Estimated by a model fitted to DFT

## baddeleyite-type HfO₂, Cu at the Hf position neighboring Si at the Hf position
ML-HSE06 results
remark: shallow levels aren't counted
E(2-/3-) - E_VBM: 3.12 eV